Formula, Symmetry, Method, Lowest plasmon [eV]
tetragonal Sc2 Ti1 Y1 Zn2, I4mm, ML-DFT (r2SCAN), 13.5
cubic Mg2 N1 Zn6, Fm-3m, ML-DFT (r2SCAN), 12.7
tetragonal Ca1 Lu5 Pd4, P4/mmm, ML-DFT (r2SCAN), 11.5
monoclinic Ag1 Ga1 Sc2 Ta1, P2_1/m, ML-DFT (r2SCAN), 14.1
rhombohedral Ni1 V3 Zr2, R-3m, ML-DFT (r2SCAN), 11.8
trigonal Co4 Ga5 Y2, P-3, ML-DFT (r2SCAN), 14.8
monoclinic Ca2 In2 Pt1, C2/m, ML-DFT (r2SCAN), 11.5
orthorhombic Al1 Ge1 Y2, Amm2, ML-DFT (r2SCAN), 14.2